Surrogate-model predictions

ML-DFT-HSE06 predicts that the vacancy-Na pair (V_O–Na_i) in monoclinic HfO2 [P21/c] has a binding energy E_b (positive = bound) for (V_O–Na_i)^- from V_O^- + Na_i^0 of 1.49 eV. ML-DFT-HSE06 gives Ag on Ga's site next to S on As's site in CuAu-I ordered InGaAs2 [P-4m2] (an ordered alloy) (remark: shallow levels aren't counted) a (0/-) charge transition level above the VBM of 0.14 eV. ML-predicted DFT-HSE06 predicts that the Ca-H pair (Ca_Ga–H_i) in GaAs has a binding energy E_b (positive = bound) for neutral defects of 2.14 eV. ML-predicted DFT-r2SCAN predicts that interstitial Cr diffusion in hexagonal BN [P63/mmc] (3+ charge state) has a migration barrier of 0.97 eV. ML-DFT-HSE06 predicts that S at the C position neighboring the vanadium interstitial in 4H-SiC [P63mc] (remark: shallow levels aren't counted) has a (2+/+) charge transition level above the VBM of 1.57 eV. estimated DFT-HSE06 predicts that Ga on O's site next to Mo on Al's site in alpha-Al2O3 [R-3c] (remark: shallow levels aren't counted) has a (7+/5+) charge transition level above the VBM of 0.97 eV. estimated DFT-HSE06 predicts that vacancy-assisted diffusion of substitutional C on O sites in rutile GeO2 [P42/mnm] (2+ charge state) has a migration barrier of 2.62 eV. estimated DFT-HSE06 predicts that the As-O pair (AsIn–OP) in InP has a binding energy E_b (positive = bound) for (As_In–O_P)^+ from As_In^0 + O_P^+ of 1.23 eV. ML-estimated DFT-HSE06 predicts that the P-Y pair (PO–YZr) in monoclinic ZrO2 (remark: shallow levels aren't counted) has a (6+/4+) charge transition level above the VBM of 1.57 eV. ML-DFT-HSE06 gives interstitial H next to interstitial Ni in bixbyite In2O3 [Ia-3] a binding energy E_b (positive = bound) for neutral defects of 0.27 eV. ML-DFT-HSE06 gives the Ni-Li pair (Ni_Mg–Li_i) in MgO a binding energy E_b (positive = bound) for (Ni_Mg–Li_i)^2+ from Ni_Mg^+ + Li_i^+ of -0.35 eV. ML-DFT-HSE06 predicts that P on C's site next to interstitial H in C [Fd-3m] (remark: shallow levels aren't counted) has a (+/0) charge transition level above the VBM of 2.22 eV.